Learned estimates of DFT results for real and hypothetical materials (not first-principles results).

With ML-r²SCAN+rVV10 with HSE06 band edges, we obtain for P42/mnm V8N(100) on P-43m Cu3TaS4(110) (remark: this method failed a lab check) an electron barrier of 1.05 eV.